Estimated by a model fitted to DFT

Compound  Space group  System  Method  Remark  Result
InGaZnO4  P2/m  Ca on Zn's site next to Ta on In's site, an ordered alloy  estimated hybrid DFT (HSE06)  -  binding energy (positive if they attract) (Fermi level at the valence band's top) 0.08 eV
c-boron nitride  -  Co–Ga complex (Co(i)–Ga(B))  surrogate hybrid DFT (HSE06)  shallow levels aren't counted  transition level above valence band (+2/+1) 1.73 eV
2H-molybdenum disulphide  -  Co–Si complex (Co(i)–Si(S))  estimated hybrid DFT (HSE06)  shallow levels aren't counted  transition level above valence band (+1/0) 0.39 eV
ordered Hf0.5Zr0.5O2  Pc  Na–I complex (Na(Hf)–I(O)), chemically ordered alloy  ML-estimated hybrid DFT (HSE06)  shallow levels aren't counted  transition level below conduction band (+2/0) 4.1 eV
wurtzite aluminum nitride  -  Br–Ag complex (Br(N)–Ag(Al))  surrogate hybrid DFT (HSE06)  -  binding energy (positive if they attract) (Ag_Al(-2) + Br_N(0) → Ag_Al–Br_N(-2)) 1.11 eV
corundum (aluminum oxide)  -  C–Be complex (C(Al)–Be(Al))  surrogate hybrid DFT (HSE06)  shallow levels aren't counted  transition level above valence band (+1/0) 1.28 eV
hexagonal lanthana  -  Ga–F complex (Ga(La)–F(O))  ML-predicted hybrid DFT (HSE06)  -  binding energy (positive if they attract) (F_O(+1) + Ga_La(0) → F_O–Ga_La(+1)) 0.33 eV
polar orthorhombic hafnia  -  Ti hopping between interstitial positions, q=0  ML-hybrid DFT (HSE06)  -  migration barrier 2.35 eV
wurtzite GaN  P63mc  Fe on Ga's site next to interstitial K  estimated hybrid DFT (HSE06)  shallow levels aren't counted  transition level above valence band (+1/0) 2.07 eV
rutile germania  -  Bi hopping between interstitial positions, q=+3  ML-estimated hybrid DFT (HSE06)  -  migration barrier 1.68 eV
monoclinic zirconium dioxide  P2_1/c  O–Te complex (O(i)–Te(O))  estimated hybrid DFT (HSE06)  -  binding energy (positive if they attract) (Te_O(0) + O_i(0) → Te_O–O_i(0)) 1.55 eV
zinc-blende ZnS  F-43m  Na on Zn's site next to interstitial Be  surrogate hybrid DFT (HSE06)  -  binding energy (positive if they attract) (Na_Zn(-1) + Be_i(0) → Na_Zn–Be_i(-1)) 0.29 eV
alpha-quartz SiO2  P3221  Ba on Si's site next to interstitial C  ML-predicted hybrid DFT (HSE06)  -  binding energy (positive if they attract) (Ba_Si(-2) + C_i(0) → Ba_Si–C_i(-2)) 1.19 eV
HfSiO4  I41/amd  As on Hf's site next to Zn on Si's site  ML-estimated hybrid DFT (HSE06)  -  binding energy (positive if they attract) (Fermi level at the valence band's top) 0.32 eV
rocksalt magnesia  -  H–Y complex (H(i)–Y(Mg))  ML-predicted hybrid DFT (HSE06)  shallow levels aren't counted  transition level above valence band (+2/0) 4.11 eV
bixbyite In2O3  Ia-3  S on O's site next to a vacancy of O  ML-estimated hybrid DFT (HSE06)  shallow levels aren't counted  transition level above valence band (+4/+2) 0.95 eV
rhombohedral LAO  R-3c  Co–Ag complex (Co(i)–Ag(Al))  surrogate hybrid DFT (HSE06)  shallow levels aren't counted  transition level above valence band (0/-1) 2.95 eV
4H-silicon carbide  -  Si–K complex (Si(C)–K(C))  estimated hybrid DFT (HSE06)  -  binding energy (positive if they attract) (K_C(-3) + Si_C(0) → K_C–Si_C(-3)) 0.03 eV
β-silicon nitride  -  Si–Na complex (Si(N)–Na(Si))  estimated hybrid DFT (HSE06)  shallow levels aren't counted  transition level above valence band (+2/+1) 1.18 eV
α-germanium  -  Au–vacancy pair (V(Ge)–Au(Ge))  surrogate hybrid DFT (HSE06)  -  binding energy (positive if they attract) (Fermi level at the conduction band's bottom) 1.07 eV
zircon-type ZrSiO4  -  Be hopping between interstitial positions, q=+2  estimated hybrid DFT (HSE06)  -  migration barrier 0.42 eV
wurtzite beryllia  -  V(O)-mediated Cl(O) diffusion, q=+1  surrogate hybrid DFT (HSE06)  -  migration barrier 5.2 eV
diamond cubic Si  Fd-3m  O on Si's site next to vanadium (V, which isn't a vacancy) on Si's site  ML-estimated hybrid DFT (HSE06)  shallow levels aren't counted  transition level below conduction band (0/-1) 0.18 eV
β-Ga2O3  C2/m  Sc on Ga's site next to Si on Ga's site  estimated hybrid DFT (HSE06)  -  binding energy (positive if they attract) (Sc_Ga(0) + Si_Ga(+1) → Sc_Ga–Si_Ga(+1)) 0.07 eV